Surrogate-model predictions

compound & functional & remark & result \\
\hline
Pm-3m TbMg(111) on Pm-3m ZrRh3(111) & surrogate r2SCAN+rVV10 & - & work of separation (WoS) 3.37 J/m^2 \\
Sr(111) coating on BaO(110) & surrogate r2SCAN+rVV10 & this method failed a lab check: a work of adhesion's change between two substrates & interfacial cleavage energy 0.88 J/m^2 \\
Nb$_{2}$GaC(0001) (P6$_{3}$/mmc) with a HgIn(10$\bar{1}$4) (R$\bar{3}$m) overlayer & surrogate r2SCAN+rVV10 & - & work of separation (WoS) 2.88 J/m^2 \\
ScNi$_{2}$(110) (Fd$\bar{3}$m) with a NbP(001) (I4$_{1}$md) overlayer & surrogate r2SCAN+rVV10 & - & work of separation (WoS) 4.73 J/m^2 \\
BaBr$_{2}$(100) (Pnma) with a Co(100) (Fm$\bar{3}$m) overlayer & surrogate r2SCAN+rVV10 & this method failed a lab check: work of separation & work of separation (WoS) 0.74 J/m^2 \\
P63/mmc Pt2Si3(0001) on Pnma Pt3Ge2(100) & surrogate r2SCAN+rVV10 & - & work of separation (WoS) 3.22 J/m^2 \\
Ir$_{2}$Si(010) (Pnma) with a MnIr(112) (P4/mmm) overlayer & surrogate r2SCAN+rVV10 & - & work of separation (WoS) 4.42 J/m^2 \\
Cmcm ScGe(010) on Im-3m Mo(110) & surrogate r2SCAN+rVV10 & - & work of separation (WoS) 3.12 J/m^2 \\
BaO(100) (Fm$\bar{3}$m) with a VIr$_{3}$(111) (Pm$\bar{3}$m) overlayer & surrogate r2SCAN+rVV10 & this method failed a lab check: work of separation & work of separation (WoS) 1.32 J/m^2 \\
P63/mmc Ti(10-11) on P63/mmc CuAlO2(10-10) & surrogate r2SCAN+rVV10 & this method failed a lab check: work of separation & work of separation (WoS) 3.19 J/m^2 \\
Fm-3m HoS(100) on I4/mmm Pt2Si(112) & surrogate r2SCAN+rVV10 & - & work of separation (WoS) 2.05 J/m^2 \\
BiInO$_{3}$(110) (Pna2$_{1}$) with a SrN$_{6}$(001) (Fddd) overlayer & surrogate r2SCAN+rVV10 & - & work of separation (WoS) 0.49 J/m^2 \\
Tl(0001) on V-ended V3Si(001) (A15 structure) & surrogate r2SCAN+rVV10 & this method has passed no lab check, and failed one on pairs that react & interfacial cleavage energy 1.84 J/m^2 \\
Sm$_{2}$O$_{2}$Te(101) (I4/mmm) with an Er(0001) (P6$_{3}$/mmc) overlayer & surrogate r2SCAN+rVV10 & this method failed a lab check: work of separation & work of separation (WoS) 2.06 J/m^2 \\
CaSnO$_{3}$(001) (Pnma) with a Be(0001) (P6$_{3}$/mmc) overlayer & surrogate r2SCAN+rVV10 & this method failed a lab check: work of separation & work of separation (WoS) 2.91 J/m^2 \\
NbAs(103) (I4$_{1}$md) with a MoSi$_{2}$(101) (I4/mmm) overlayer & surrogate r2SCAN+rVV10 & - & work of separation (WoS) 2.22 J/m^2 \\
Pt$_{2}$Te$_{3}$(0001) (R$\bar{3}$m) with a Ni(100) (Fm$\bar{3}$m) overlayer & surrogate r2SCAN+rVV10 & - & work of separation (WoS) 1.96 J/m^2 \\
NdSF(001) (P4/nmm) with a TbHg(110) (Pm$\bar{3}$m) overlayer & surrogate r2SCAN+rVV10 & this method failed a lab check: work of separation & work of separation (WoS) 1.66 J/m^2 \\
LaSb(100) (Fm$\bar{3}$m) with a Co(111) (Fm$\bar{3}$m) overlayer & surrogate r2SCAN+rVV10 & - & work of separation (WoS) 2.22 J/m^2 \\
Fe$_{4}$N(100) (Pm$\bar{3}$m) with a Ti$_{5}$Si$_{3}$(0001) (P6$_{3}$/mcm) overlayer & surrogate r2SCAN+rVV10 & - & work of separation (WoS) 4.4 J/m^2 \\
P4/mbm V3B2(100) on Cmcm HfSi2(021) & surrogate r2SCAN+rVV10 & - & work of separation (WoS) 4.16 J/m^2 \\
CsPbBr$_{3}$(100) (Pm$\bar{3}$m) with a VIr$_{3}$(100) (Pm$\bar{3}$m) overlayer & surrogate r2SCAN+rVV10 & this method failed a lab check: work of separation & work of separation (WoS) 1.44 J/m^2 \\
ZnS(110) (F$\bar{4}$3m) with an Ir$_{2}$Si(001) (Pnma) overlayer & surrogate r2SCAN+rVV10 & this method failed a lab check: work of separation & work of separation (WoS) 1.85 J/m^2 \\
InGaP$_{2}$(001) (P$\bar{4}$m2) [zincblende (100)] with a MnPt(001) (P4/mmm) overlayer & surrogate r2SCAN+rVV10 & this method failed a lab check: work of separation & work of separation (WoS) 2.58 J/m^2 \\
Ag(001) coating on AlF$_{3}$(01$\bar{1}$2) & surrogate r2SCAN+rVV10 & this method failed a lab check: a work of adhesion's change between two substrates & interfacial cleavage energy 0.33 J/m^2 \\
Ca$_{2}$ZnN$_{2}$(001) (I4/mmm) with a PbS(110) (Fm$\bar{3}$m) overlayer & surrogate r2SCAN+rVV10 & - & work of separation (WoS) 0.75 J/m^2 \\
Ba$_{2}$NF(0001) (R$\bar{3}$m) with a Ta$_{2}$AlC(0001) (P6$_{3}$/mmc) overlayer & surrogate r2SCAN+rVV10 & this method failed a lab check: work of separation & work of separation (WoS) 1.43 J/m^2 \\
I-42d ZnSnSb2(100) on P3m1 CuScS2(11-20) & surrogate r2SCAN+rVV10 & - & work of separation (WoS) 0.58 J/m^2 \\
TaMoN(001) (P4/nmm) with a TiGe$_{2}$(010) (Fddd) overlayer & surrogate r2SCAN+rVV10 & - & work of separation (WoS) 1.48 J/m^2 \\
Ga(001) (Cmce) with a V$_{2}$AlC(0001) (P6$_{3}$/mmc) overlayer & surrogate r2SCAN+rVV10 & - & work of separation (WoS) 3.85 J/m^2 \\
Ir$_{2}$Si(010) (Pnma) with a Cu(111) (Fm$\bar{3}$m) overlayer & surrogate r2SCAN+rVV10 & - & work of separation (WoS) 3.74 J/m^2 \\
Fm-3m Al(111) on Pmmn RuB2(100) & surrogate r2SCAN+rVV10 & - & work of separation (WoS) 2.96 J/m^2 \\